Compound, Symmetry, Theory, Remark, Result
Zr5Ge3 on InAlAs2(001), -, ML-r2SCAN with HSE06 band edges, this method failed a lab check, Schottky barrier Φn 0.54 eV
AlYSe3, Pnma, ML-DD-RSH-CAM with spin-orbit coupling, -, predicted band gap 2.31 eV
NaRbSe, P4/nmm, ML-HSE06 hybrid DFT, -, high-frequency dielectric constant ε∞ 3.55
amorphous Ag0.15As0.24S0.61, -, ML-r2SCAN+rVV10, a learned potential made the glass, mass density 3.82 g/cm3